## LaS4Y2 (Cmcm, orthorhombic)
ML-r²SCAN results
figure of merit ρλ along the optimal transport axis: 23 ×10⁻¹⁶ Ω m²

## S9Sc4Y2 (P-3c1, trigonal)
ML-r²SCAN results
ρ: 3.2 g/cc